Machine-learning estimates, not calculations

With surrogate HSE06, we obtain for Ga on Si's site next to S on Si's site in 4H-SiC a binding energy of the -1 complex of 0.21 eV. With estimated HSE06, we obtain for the Nb_Hf-Si_O complex in monoclinic HfO2 (space group P21/c) (remark: shallow levels aren't counted) a transition level for +3/+1 relative to the VBM of 2.61 eV. With ML-estimated HSE06, we obtain for a complex of a Li_In substitution and substitutional silicon on the indium sublattice in bixbyite In2O3 (space group Ia-3) (remark: shallow levels aren't counted) a (0/-1) level measured from the valence band maximum of 1.19 eV. With estimated HSE06, we obtain for an extra, interstitial Co atom beside a vacancy on the O site in tetragonal SrTiO3 a binding energy (Fermi level at the host's own trapped hole's level) of 0.09 eV. Calculations on Ag on the Al sublattice in the first coordination shell of substitutional F on the O site in α-Al2O3 with estimated HSE06 (remark: shallow levels aren't counted) yield a transition level above valence band (+1/0) of 0.83 eV. With ML-estimated HSE06, we obtain for a nearest-neighbor pair of a Ga_i interstitial and substitutional Ta on the Ga sublattice in wurtzite GaN a binding energy (positive if they attract) (Ta_Ga(+2) + Ga_i(+1) → Ta_Ga–Ga_i(+3)) of 0 eV. With estimated HSE06, we obtain for indium in place of one aluminum atom next to sodium at an aluminum site in 2H-AlN a binding energy (positive if they attract) (Fermi level at the valence band's top) of 0.01 eV. Calculations on a single C atom replacing O adjacent to Cd on the Zr sublattice in monoclinic ZrO2 with ML-estimated HSE06 (remark: shallow levels aren't counted) yield a +4/+2 level, VBM-referenced of 2.62 eV. Calculations on O_i with charge -2 in zinc-blende GaP with surrogate HSE06 yield a diffusion barrier of 1.92 eV. Calculations on the complex formed by a vanadium interstitial and a Co interstitial in diamond-cubic Ge with ML-predicted HSE (remark: shallow levels aren't counted) yield a (+2/+1) thermodynamic transition level above the valence band edge of 0.32 eV. With estimated HSE06, we obtain for the K_i defect in the first coordination shell of the Cu interstitial in α-quartz SiO2 (space group P3221) a binding energy (positive if they attract) (Fermi level at mid-gap) of -0.91 eV. Calculations on the Ag_Sc-Cd_Sc complex in bixbyite Sc2O3 with ML-HSE06 (remark: shallow levels aren't counted) yield a location of ε(+2/+1) above the valence band edge of 0.22 eV. Calculations on vanadium at an interstitial site paired with C at an interstitial site in Si (silicon) with surrogate hybrid DFT (HSE06) yield a pair binding energy (positive means attraction) for $\mathrm{C_{i}}^{-1}$ + $\mathrm{vanadium_{i}}^{0}$ -> ($\mathrm{C_{i}}$-$\mathrm{vanadium_{i}}$)$^{-1}$ of 2.24 eV. With ML-estimated HSE06, we obtain for a P_Ga substitution next to a V_Ga vacancy in zinc-blende GaAs (remark: shallow levels aren't counted) a transition level below conduction band (0/-1) of 1.07 eV. With ML-predicted HSE06, we obtain for interstitial Sr diffusion in GeO2 (space group P42/mnm) (rutile, charge +2) a rate-limiting migration barrier of 0.75 eV. With ML-HSE06, we obtain for a complex of a V_Te vacancy and an extra, interstitial Cu atom in sphalerite ZnTe (remark: shallow levels aren't counted) a E(+1/-1) − E_VBM of 1.93 eV. With estimated HSE06, we obtain for substitutional Si on the Ti site as a nearest neighbour of the Sb-on-Ti substitution in anatase TiO2 a binding energy (Fermi level at the conduction band's bottom) of 0.12 eV. Calculations on a complex of substitutional Ba on the Hf site and an empty Zr lattice site at nearest-neighbour separation in HfZrO4 (space group Pc) (an ordered alloy) with estimated HSE06 yield a binding energy for all-neutral constituents of 2.29 eV. Calculations on a nearest-neighbor pair of Sn on the C site and Si substituting for C in diamond with estimated HSE06 yield an association energy for Si_C(0) + Sn_C(0) + 2 h⁺ → Si_C–Sn_C(+2) of -1.79 eV. With ML-predicted HSE06, we obtain for the Fe_La-Zr_La pair in hexagonal La2O3 (remark: shallow levels aren't counted) a transition level above valence band (0/-2) of 4.6 eV. Calculations on the -2 state of substitutional Te on the S sublattice diffusing with a S vacancy in ZnS (space group F-43m) (zinc-blende) with estimated r2SCAN yield an energy barrier for diffusion (excluding formation) of 3.12 eV.